Surrogate-model predictions

{"formula": "wurtzite GaN", "sg": "P63mc", "case": "F_N substitutional defect and Y substituting for Ga on neighbouring sites", "xc": "ML-estimated HSE06", "binding energy at E_F = mid-gap [eV]": 0.51}